Learned estimates of DFT results for possibly hypothetical materials.

| compound | space group | theory | interband ε_2 at 3 eV |
|---|---|---|---|
| Au3GaSb2 | Imm2, No. 44 | ML-r2SCAN | 10 |
| Ba2Pt4Ge3Sb | P-4m2, No. 115 | ML-r2SCAN | 7.1 |
| Ba9Si5Bi7 | C2/c, No. 15 | ML-r2SCAN | 13 |
| Al14PtSn | Cmmm, No. 65 | ML-r2SCAN | 10 |
| Sc7Si2Ge3As6 | C2/m, No. 12 | ML-r2SCAN | 16 |
| SrSc2Zn2Sn2 | R-3m, No. 166 | ML-r2SCAN | 15 |
| Pd5Co3 | C2/m | ML-r2SCAN | 12 |
| GdNiHfO | P-3m1 | ML-r2SCAN+rVV10 | 10 |
| As6In2C | Fm-3m | ML-r2SCAN | 17 |
| La2Pt4AgZn3 | P-4m2 | ML-r2SCAN | 12 |
| NiAu2Zn4 | P42/mnm | ML-r2SCAN | 12 |
| AgHfMoSn2 | I-4m2, No. 119 | ML-r2SCAN | 16 |